Estimated by a model fitted to DFT

ML-predicted HSE06 run on LaAlO3 (R-3c), interstitial B atom in the -1 charge state, rhombohedral finished: migration barrier = 1.71 eV
ML-r2SCAN run on TaN (P-6m2), As on the Ta site paired with a Ta vacancy, WC-type finished: migration barrier = 3.21 eV